Q: What does ML-r²SCAN give for non-crystalline aluminum silicon barium oxynitride (Al₀.₄₂Si₀.₃₉Ba₀.₁₉O₀.₇₃₄N₀.₅₇₇) (remark: a learned potential made the glass)?
A: The static k value is 9.9.

Q: What does ML-r²SCAN give for non-crystalline Ta₀.₆₄La₀.₃B₀.₀₆O₂.₁₄ (remark: a learned potential made the glass)?
A: The static k value is 19.2.

Task: estimate the ML-r²SCAN result for amorphous Zn21.6W10Ge5.6O62.8 (remark: a learned potential made the glass).
Answer: static k value 11.5

Q: What does ML-r²SCAN give for non-crystalline B₀.₈₂Ti₀.₁Hf₀.₀₈O₁.₅₉ (remark: a learned potential made the glass)?
A: The static k value is 5.33.

Task: estimate the ML-r²SCAN result for non-crystalline Sn₀.₅₅Al₀.₂₇Ga₀.₁₈O₁.₇₈ (remark: a learned potential made the glass).
Answer: static k value 12.8

Task: estimate the ML-r²SCAN result for amorphous Zn36Sn31Al22As11 oxide (remark: a learned potential made the glass).
Answer: static k value 12.4

Q: What does ML-r²SCAN give for amorphous Si79Ca21 oxynitride with 50% N (remark: a learned potential made the glass)?
A: The static k value is 8.5.

Q: What does ML-r²SCAN give for non-crystalline zirconium titanium oxynitride (Zr₀.₆Ti₀.₄O₀.₉₃₈N₀.₇₀₈) (remark: a learned potential made the glass)?
A: The static k value is 31.3.

Task: estimate the ML-r²SCAN result for amorphous Fe58Al28Mg14 oxide (remark: a learned potential made the glass).
Answer: static k value 12.2

Task: estimate the ML-r²SCAN result for non-crystalline Zr₀.₅₂K₀.₄₁Na₀.₀₇O₁.₂₈ (remark: a learned potential made the glass).
Answer: static k value 14.6

Task: estimate the ML-r²SCAN result for non-crystalline Si₀.₅₃Mg₀.₂₅La₀.₂₂O₁.₆₄ (remark: a learned potential made the glass).
Answer: static k value 9.9

Task: estimate the ML-r²SCAN result for non-crystalline tellurium magnesium oxynitride (Te₀.₈₃Mg₀.₁₇O₁.₃₅₄N₀.₃₁₈) (remark: a learned potential made the glass).
Answer: static k value 19.0

Q: What does ML-r²SCAN give for non-crystalline silicon boron oxynitride (Si₀.₅₈B₀.₄₂O₀.₇₅₁N₀.₆₉₃) (remark: a learned potential made the glass)?
A: The static k value is 5.14.

Q: What does ML-r²SCAN give for amorphous Ge51Hf31Ga18 oxide (remark: a learned potential made the glass)?
A: The static k value is 10.9.

Q: What does ML-r²SCAN give for non-crystalline Se₀.₈₂Ge₀.₁₂S₀.₀₆ (remark: a learned potential made the glass)?
A: The static k value is 7.7.

Task: estimate the ML-r²SCAN result for non-crystalline Al₀.₆₄Y₀.₂₆Si₀.₁O₁.₅₅ (remark: a learned potential made the glass).
Answer: static k value 10.5

Q: What does ML-r²SCAN give for non-crystalline B₀.₃₄Si₀.₃₄K₀.₃₂O₁.₃₅ (remark: a learned potential made the glass)?
A: The static k value is 5.39.

Q: What does ML-r²SCAN give for amorphous Ge57Se33Te10 (remark: a learned potential made the glass)?
A: The static k value is 23.8.

Q: What does ML-r²SCAN give for amorphous Si59B21Al20 oxynitride with 64% N (remark: a learned potential made the glass)?
A: The static k value is 7.19.

Task: estimate the ML-r²SCAN result for non-crystalline silicon boron oxynitride (Si₀.₉₅B₀.₀₅O₀.₃₉₁N₁.₀₅₆) (remark: a learned potential made the glass).
Answer: static k value 7.25

Task: estimate the ML-r²SCAN result for non-crystalline Si₀.₃₇B₀.₃₆Al₀.₁₅Sr₀.₁₂O₁.₆₃ (remark: a learned potential made the glass).
Answer: static k value 5.40

Task: estimate the ML-r²SCAN result for non-crystalline Te₀.₃₉Ge₀.₂₇In₀.₁₉Ga₀.₁₅ (remark: a learned potential made the glass).
Answer: static k value 26.1

Q: What does ML-r²SCAN give for non-crystalline Hf₀.₅₄K₀.₂₇Zr₀.₁₉O₁.₅₉ (remark: a learned potential made the glass)?
A: The static k value is 15.9.

Task: estimate the ML-r²SCAN result for non-crystalline Se₀.₇₄As₀.₁₁Si₀.₀₉Ga₀.₀₆ (remark: a learned potential made the glass).
Answer: static k value 8.8